Predictions of a model fitted to DFT for real and hypothetical materials

crystal & method & remark & elastic modulus [GPa] \\
\hline
Se0.82Si0.14Ga0.04 glass & ML-r2SCAN+rVV10 & a learned potential made the glass & 12.7 \\
boron silicon hafnium oxynitride glass (B0.53Si0.4Hf0.07O0.694N0.694) & ML-r2SCAN+rVV10 & a learned potential made the glass & 106 \\
amorphous B52Ta31Si17 oxide & ML-r2SCAN+rVV10 & a learned potential made the glass & 55 \\
amorphous Sb25Ge16S55Te4 & ML-r2SCAN+rVV10 & a learned potential made the glass & 18.8 \\
amorphous Ga21Ge10Se42Zr27 & ML-r2SCAN+rVV10 & a learned potential made the glass & 60 \\
non-crystalline Co0.67Fe0.17Hf0.08B0.08 & ML-DFT (r2SCAN) & a learned potential made the glass; the modulus is about 15% above a fully relaxed glass's & 155 \\
Lu0.41Y0.38B0.21Ox glass & ML-r2SCAN+rVV10 & a learned potential made the glass & 107 \\
Te0.5Sn0.26Se0.24 glass & ML-r2SCAN+rVV10 & a learned potential made the glass & 21.7 \\